# Approximate values from a learned model for possibly hypothetical materials (not calculations)

We ran an ML model of a learned potential on non-crystalline Se91Sb9 and found that its ρ is 4.3 g/cm^3.

We ran ML-r2SCAN+rVV10 on K(110) on TaN(001) (rock salt structure) (remark: this method failed a lab check) and found that its interfacial work of separation is 0.6 J/m².